Surrogate-model predictions

Formula  Method  Remark  Work of interfacial separation [J m⁻²]
I4/mcm Cr5B3(001) on Pnma Ir2Si(001)  surrogate r2SCAN+rVV10  -  5.27
Ca₄Sb₂O(001) [I4/mmm]/BaNiO₃(112̄0) [P6₃/mmc] stack  surrogate r2SCAN+rVV10  -  1.27
Ti(0001) [P6₃/mmc]/TaN(101̄0) [P6̄2m] stack  surrogate r2SCAN+rVV10  -  6.48
YZn(111) [Pm3̄m]/NiSi₂(111) [Fm3̄m] stack  surrogate r2SCAN+rVV10  -  2.71
YPt₃(110) [Pm3̄m]/YB₆(111) [Pm3̄m] stack  surrogate r2SCAN+rVV10  -  3.32
GdAlO₃(001) [Pnma]/Sc₂Se₃(001) [Fddd] stack  surrogate r2SCAN+rVV10  -  1.44
Nb(110) [Im3̄m]/HfTe₅(021) [Cmcm] stack  surrogate r2SCAN+rVV10  -  2.15
P4/mmm MnGa(001) on Fd-3m ZnAl2O4(110)  surrogate r2SCAN+rVV10  this method failed a lab check: work of separation  2.07